{"formula": "barium yttrium silver selenide (BaYAgSe3)", "sg": "Cmcm", "case": "Cu incorporated on the Y sublattice (Cu_Y), growth conditions giving the lowest defect formation energy", "xc": "ML-r²SCAN+rVV10 with HSE06 band edges", "remark": "further charges may be stable", "defect formation enthalpy with the Fermi energy at midgap [eV]": 0.68}
{"formula": "Tl3PbS3", "sg": "C2/m", "xc": "ML-r²SCAN+rVV10", "predicted energy band gap [eV]": 0.36}
{"formula": "intermetallic NbNiRuIr", "sg": "Pmmm", "xc": "ML-DFT-r2SCAN", "plasma frequency ωp [eV]": 5.23}
{"formula": "NaTl", "sg": "P63/mmc", "case": "(0001) surface", "xc": "ML-DFT-r2SCAN", "workfunction [eV]": 2.30}
{"formula": "Pt impurity in Au at T = 450 K", "xc": "ML-DFT-r2SCAN", "ΔG_seg (bulk → GB) [eV]": -0.06}
{"formula": "Al8Ge3Se6", "sg": "P6/mmm", "xc": "ML-DFT-r2SCAN", "average linear thermal expansivity at room temperature [ppm/K]": 7.3}
{"formula": "AlSnAsO4", "sg": "Pnma", "case": "Se incorporated on the As sublattice (Se_As)", "xc": "ML-DFT-HSE06", "remark": "further charges may be stable", "donor level (+/0) above Ev [eV]": 1.83}
{"formula": "GaAsSe3", "sg": "P21/c", "case": "(100) facet", "xc": "ML-r²SCAN+rVV10", "valence band maximum below the vacuum level [eV]": 5.74}